Properties predicted by machine learning (not simulated directly).

formula	space group	method	result
YAgOSe	P-3	ML-r2SCAN	hole mass (in the ab plane) 0.80 m_e
CaPa2Pb5Se11	C2/m	ML-r²SCAN+rVV10 shifted to the HSE06 gap	efficiency of an ideal solar cell 0.5 μm thick by direct absorption 13.8 %
CdYGaGeO6	I4_1/a	ML-r²SCAN+rVV10	Young's modulus 180 GPa
BaZrTeSeS4	R-3	ML-r²SCAN+rVV10	estimated least direct gap 1.52 eV